Machine-learning estimates, not calculations

Calculations on La(001) on a Sc-terminated ScB2(0001) (aluminium diboride structure) substrate with ML-r²SCAN+rVV10 (remark: this method has passed no lab check, and failed one on pairs that react) yield an ideal work of separation (W_sep) of 1.9 J/m².
With ML-r²SCAN+rVV10, we obtain for Fd-3m HfMo2(111) on Pnnm NiSb2(101) a separation work of 3.26 J/m².
With ML-r²SCAN+rVV10, we obtain for Cu3Al(001) on top of YbHg(100) a separation work of 2.54 J/m².
With ML-r²SCAN+rVV10, we obtain for ZrN(100) on top of Nb2Se3(10-1) a separation work of 1.38 J/m².
Calculations on P4/mbm RbAlF4(001) on P21/m TiS3(001) with ML-r²SCAN+rVV10 yield a separation work of 0.13 J/m².
With ML-r²SCAN+rVV10, we obtain for Ni3S2(10-11) on top of Ti(10-11) a separation work of 3.98 J/m².
With ML-r²SCAN+rVV10, we obtain for Pm-3m TaIr3(100) on Pnma Cr3C2(001) a separation work of 6.16 J/m².
With ML-r²SCAN+rVV10, we obtain for Sb2Se3(100) on top of SrCN2(01-12) a separation work of 0.32 J/m².
Calculations on P63/mmc Tm(10-11) on P63/mmc Pt2Si3(0001) with ML-r²SCAN+rVV10 yield a separation work of 3.77 J/m².
Calculations on Pnma LaLuO3(100) on Ibam SiS2(110) with ML-r²SCAN+rVV10 yield a separation work of 0.3 J/m².
With ML-r²SCAN+rVV10, we obtain for C2/m Ni3Sn4(001) on I4/m Ba2CaWO6(110) (remark: this method failed a lab check: work of separation) a separation work of 0.91 J/m².
Calculations on NiSi(001) on top of Si2N2O(110) with ML-r²SCAN+rVV10 (remark: this method failed a lab check: work of separation) yield a separation work of 2.32 J/m².